Estimated by a model fitted to DFT

Calculations on Fm-3m GeTe(111) on R-3m RbDyS2(0001) with ML-r2SCAN+rVV10 yield a W$_{sep}$ of 0.6 J/m^2.
With ML-r2SCAN+rVV10, we obtain for ZrSe$_{2}$(0001) on a CdTe(110) substrate a W$_{sep}$ of 0.2 J/m^2.
Calculations on TaB$_{2}$(10-11) on a SrSe(100) substrate with ML-r2SCAN+rVV10 (remark: this method failed a lab check: work of separation) yield a W$_{sep}$ of 1.1 J/m^2.
With ML-r2SCAN+rVV10, we obtain for BaSe(100) on a PdS(001) substrate a W$_{sep}$ of 0.9 J/m^2.
With ML-r2SCAN+rVV10, we obtain for OsAl$_{2}$(001) on a HfSe$_{2}$(0001) substrate a W$_{sep}$ of 1 J/m^2.
With ML-r2SCAN+rVV10, we obtain for Ru(0001) on top of Ta$_{2}$O$_{5}$(111) (remark: this method failed a lab check: a work of adhesion's change between two substrates) a W$_{sep}$ of 1.5 J/m^2.
Calculations on CoSn(10-10) on a Cu$_{6}$Sn$_{5}$(110) substrate with ML-r2SCAN+rVV10 yield a W$_{sep}$ of 2.8 J/m^2.
With ML-r2SCAN+rVV10, we obtain for SrTiO$_{3}$(110) on a ZnF$_{2}$(100) substrate a W$_{sep}$ of 2 J/m^2.